{"compound": "Nb2MoB2", "space_group": "Amm2, No. 38", "method": "ML-r²SCAN", "plasma energy ħω_p [eV]": 4.0}
{"compound": "Cu3ZrO4", "space_group": "P-43m, No. 215", "method": "ML-r²SCAN", "plasma energy ħω_p [eV]": 1.4}
{"compound": "Y5Pt2Zn", "space_group": "C2, No. 5", "method": "ML-r²SCAN", "plasma energy ħω_p [eV]": 1.9}
{"compound": "Ba7Au4P", "space_group": "Cm, No. 8", "method": "ML-r²SCAN", "plasma energy ħω_p [eV]": 1.4}
{"compound": "Zr8Sc4Bi9As3", "space_group": "P42/mnm", "method": "ML-r²SCAN", "plasma energy ħω_p [eV]": 2.2}
{"compound": "Y8IrGa2", "space_group": "C2/m, No. 12", "method": "ML-r²SCAN", "plasma energy ħω_p [eV]": 1.9}
{"compound": "MgNi2RhN", "space_group": "P4/mmm", "method": "ML-r²SCAN", "plasma energy ħω_p [eV]": 3.8}
{"compound": "Ba12La2Ti2As2Pd3", "space_group": "Cmmm", "method": "ML-r2SCAN+rVV10", "plasma energy ħω_p [eV]": 1.2}
{"compound": "NpGa4", "space_group": "Imma", "method": "ML-r²SCAN", "plasma energy ħω_p [eV]": 2.9}
{"compound": "La2Rh2Zn", "space_group": "C2/c, No. 15", "method": "ML-r²SCAN", "plasma energy ħω_p [eV]": 2.6}
{"compound": "MoRhScAg", "space_group": "P4mm, No. 99", "method": "ML-r²SCAN", "plasma energy ħω_p [eV]": 4.3}
{"compound": "Mg14HfSb", "space_group": "Amm2, No. 38", "method": "ML-r2SCAN+rVV10", "plasma energy ħω_p [eV]": 3.8}
{"compound": "CaScGe2", "space_group": "Amm2", "method": "ML-r²SCAN", "intraband plasma energy at the r2SCAN level [eV]": 3.3}
{"compound": "TaMn2Ni13Mo2Pd4", "space_group": "R-3m", "method": "ML-r²SCAN", "plasma energy ħω_p [eV]": 2.4}
{"compound": "TaNiPt3", "space_group": "P-421m", "method": "ML-r²SCAN", "plasma energy ħω_p [eV]": 3.2}
{"compound": "VScRuIr", "space_group": "F-43m, No. 216", "method": "ML-r²SCAN", "plasma energy ħω_p [eV]": 3.5}
{"compound": "Ca4ScMg5", "space_group": "P2/m, No. 10", "method": "ML-r²SCAN", "plasma energy ħω_p [eV]": 3.7}
{"compound": "Ba5AgAl4", "space_group": "P4/mmm, No. 123", "method": "ML-r²SCAN", "plasma energy ħω_p [eV]": 3.4}
{"compound": "GeIr8Ru3O4", "space_group": "P6_3/mmc, No. 194", "method": "ML-r²SCAN", "plasma energy ħω_p [eV]": 4.1}
{"compound": "V3AuC", "space_group": "Cmcm, No. 63", "method": "ML-r²SCAN", "plasma energy ħω_p [eV]": 2.3}
{"compound": "Sr2Ni2Ge", "space_group": "C2/c, No. 15", "method": "ML-r²SCAN", "plasma energy ħω_p [eV]": 2.5}
{"compound": "Mg3Al4Si2", "space_group": "C2/m", "method": "ML-r²SCAN", "plasma energy ħω_p [eV]": 6.2}
{"compound": "Sr2Au6InAl", "space_group": "P-1, No. 2", "method": "ML-r²SCAN", "plasma energy ħω_p [eV]": 4.0}
{"compound": "Y4Tc", "space_group": "I4/m, No. 87", "method": "ML-r²SCAN", "plasma energy ħω_p [eV]": 2.5}
{"compound": "Pt4Mg3Ga", "space_group": "P4/mmm, No. 123", "method": "ML-r²SCAN", "plasma energy ħω_p [eV]": 6.6}
{"compound": "La4NpTe3", "space_group": "I4/mmm", "method": "ML-r2SCAN+rVV10", "plasma energy ħω_p [eV]": 3.0}
{"compound": "V2Ru3Ge", "space_group": "Pnc2, No. 30", "method": "ML-r²SCAN", "plasma energy ħω_p [eV]": 2.4}
{"compound": "Pd9Au2Sb", "space_group": "P4/mmm, No. 123", "method": "ML-r²SCAN", "plasma energy ħω_p [eV]": 3.8}
{"compound": "Ba2Au4In3Ge", "space_group": "P-4m2, No. 115", "method": "ML-r²SCAN", "plasma energy ħω_p [eV]": 4.0}
{"compound": "P3Te2", "space_group": "C2/m, No. 12", "method": "ML-r2SCAN+rVV10", "plasma energy ħω_p [eV]": 2.6}
{"compound": "Ta2Fe3Zn2", "space_group": "R-3m", "method": "ML-r²SCAN", "plasma energy ħω_p [eV]": 2.8}
{"compound": "Pd6Cu5Au", "space_group": "Cmmm, No. 65", "method": "ML-r²SCAN", "plasma energy ħω_p [eV]": 5.5}